compound, symmetry, theory, static k value
Cd2Si5O12, #4, ML-r2SCAN, 6.1
SrTm2S4, #62, ML-r2SCAN and r2SCAN+rVV10, 14
CsRbTeSe, #156, ML-r2SCAN and r2SCAN+rVV10, 6.2
NiC4N6, #136, ML-r2SCAN and HSE06, 3.8
MgSe, #181, ML-r2SCAN+rVV10, 10
Sc2MoS3O3, Pmm2, ML-r2SCAN, 26
Fe2(OH)3Cl, #14, ML-r2SCAN+U and HSE06, 7
Sr3Ca3Mg2Cr20Pb2O40, F-43m, "ML-r2SCAN+U, with HSE06's ε∞", 19
In5Pt3Se2F30, P-4m2, ML-r2SCAN and HSE06, 7
Rb2AlCrTe4, #36, ML-r2SCAN+rVV10 and PBEsol+U, 11
Cs2K3Ag5As10Se30, Fdd2, ML-r2SCAN, 9
Nb2U4O17, #2, ML-r2SCAN, 20
Dy(SiN2)F, P4/n, ML-r2SCAN, 15
BaCuSi2O6, #15, "ML-r2SCAN+U, with HSE06's ε∞", 8
CaInAsF2, #186, ML-r2SCAN, 16
ZnMo2CN4, Ima2, ML-HSE06, 18
K2PuCl6, P-3m1, ML-r2SCAN+rVV10 and HSE06, 7
Mg16Sn15GeO48, #146, ML-r2SCAN, 10
HfZrSnO6, #34, ML-r2SCAN, 19
Al4As2Se3, #8, ML-r2SCAN+rVV10, 9
CdGa11Ag3Te3Se16, #111, ML-r2SCAN and r2SCAN+rVV10, 11
GaVO4, P2/c, ML-r2SCAN, 28
Ba2Ca2P3, C2/m, ML-r2SCAN and r2SCAN+rVV10, 16
beta-BiAsO4, -, ML-r2SCAN, 39